Surrogate-model predictions

V$_{3}$Sb (110) deposited on NbAu$_{2}$ (11-20) by ML-r²SCAN+rVV10 → interfacial work of separation 4.42 J/m²
FeRh (110) deposited on LiGa (110) by ML-r²SCAN+rVV10 → interfacial work of separation 2.85 J/m²